Machine-learning estimates, not calculations

With estimated r2SCAN+rVV10, we obtain for a BeO(0001)A (P6₃mc)/MgO₂H₂(0001) (P3̄m1) stack a work per unit area to separate the interface into two free surfaces of 0.69 J m⁻².
With estimated r2SCAN+rVV10, we obtain for a PdP₂O₆(010) (Pmna)/NdOCl(001) (P4/nmm) stack a work per unit area to separate the interface into two free surfaces of 0.5 J m⁻².
Calculations on an YB₁₂(110) (Fm3̄m)/Nb₂O₅(100) (C2/c) stack with estimated r2SCAN+rVV10 (remark: this method failed a lab check: work of separation) yield a work per unit area to separate the interface into two free surfaces of 2.07 J m⁻².
Calculations on Ca(001) on top of PtSi(111) with estimated r2SCAN+rVV10 (remark: this method has passed no lab check, and failed one on pairs that react) yield a reversible work per unit area to separate the interface into two free surfaces of 2.3 J m⁻².